In place of calculations or measurements, all entries below give a machine-learned model's estimate of what the named method would yield. Some random noise has been added.

Property: complex binding energy (neutral defects, energy cost of separating the pair); system: an O–Hf defect pair (O_i–Hf_Ge) in germanium; estimated HSE06 hybrid DFT value: 2.02 eV.
Estimated HSE06 hybrid DFT association energy (neutral defects, positive if bound) for a pair made of a carbon substitutional on silicon and a boron substitutional on silicon in zinc-blende Si₀.₅Ge₀.₅ (ordered alloy phase): -0.27 eV.
When the Al–Cr complex (Al_Ge–Cr_Ge) in Ge is treated with estimated HSE06 hybrid DFT, the pairing energy for neutral pair from neutral constituents (positive if bound) is about -0.39 eV.
At the estimated HSE06 hybrid DFT level, the association energy (positive means attraction) for neutral defects for the (Ta_Ge + Li_i) complex in zinc blende GeSi (F-43m, #216, an ordered alloy) is 0.81 eV.
The estimated HSE06 hybrid DFT value of the attachment energy (one extra neutral interstitial joining a neutral cluster, positive if bound) for the P4V cluster in diamond-cubic Ge (Fd-3m) with a single copper interstitial attached is 3.37 eV.
Density functional theory with estimated HSE06 hybrid DFT puts the binding energy (positive if they attract) (between neutral defects) for the C–Ag complex (C(Ge)–Ag(Ge)) in zinc blende Si0.5Ge0.5 (an ordered alloy) at -0.01 eV.
In this work, the total complex binding energy (summed formation energies of the neutral constituents minus that of the neutral cluster) for a single Ga3AsV defect in α-Ge at the estimated HSE06 hybrid DFT level is 3.0 eV.
Note on As on Si's site next to Cu on Si's site in diamond cubic Si (Fd-3m): pairing energy for neutral defects (> 0 is attractive) with estimated HSE06 hybrid DFT is 1.4 eV.
With exchange and correlation described by estimated HSE06 hybrid DFT, the interstitial-to-cluster binding energy for diamond-cubic Ge containing the Al_i defect attached to a vacancy decorated with four N on adjacent substitutional sites (remark: all defects neutral) is 2.7 eV.
This section concerns the Se_Ge–Cr_Ge center in diamond-cubic germanium, whose binding energy (positive if they attract) (between neutral defects) in estimated HSE06 hybrid DFT is 1.6 eV.
The estimated HSE06 hybrid DFT value of the binding energy (positive if they attract) (between neutral defects) for Se on Ge's site next to Se on Si's site in zinc-blende SiGe (F-43m, an ordered alloy) is 2.07 eV.
This section concerns the B2V cluster in diamond-cubic germanium (Fd-3m) after capturing an interstitial oxygen atom, whose interstitial trapping energy (energy before capture minus energy after, neutral charge states throughout) in estimated HSE06 hybrid DFT is 3.38 eV.
